Task: estimate the ML-r2SCAN+rVV10 with HSE06 band edges result for a SrBi2O4(100) (C2/m)/CdTe(110) (F-43m) heterostructure.
Answer: valence-band offset (SrBi2O4 minus CdTe) -1.23 eV

Task: estimate the ML-r²SCAN result for a dilute Sr solute in Y [P63/mmc].
Answer: E_sol relative to the pure solute element 0.78 eV

Task: estimate the ML-r2SCAN+rVV10 result for the W(110)/ZnTiO3(10−14) (ilmenite type) interface (remark: this method failed a lab check).
Answer: interfacial cleavage energy 2.08 J/m^2

Q: What does ML-HSEsol give for InGa3N4 [Pmn21]?
A: The formation enthalpy is -0.43 eV atom⁻¹.

Task: estimate the ML-r²SCAN result for rhombohedral Mo8ZnBe7N16 [R-3m, rhombohedral] (temperature: 300).
Answer: directionally averaged lattice thermal conductivity κl at room temperature for a monoisotopic composition (Peierls–Boltzmann equation, r2SCAN) 20.1 W/m·K

Task: estimate the ML-HSE06 + SOC result for Si0.03125Ge0.96875/MgS on Ge(110) (remark: this method failed a lab check).
Answer: valence-band offset (Si0.03125Ge0.96875 minus MgS) 2.54 eV

Q: What does ML-r2SCAN with HSE06 band edges give for the Pt2Sn3/GaN(0001) interface (remark: this method failed a lab check)?
A: The Schottky barrier Φn is 0.98 eV.

Task: estimate the ML-r²SCAN result for triclinic Cu2BaAs4Se8 [P1, triclinic].
Answer: predicted VBM–CBM gap 0.91 eV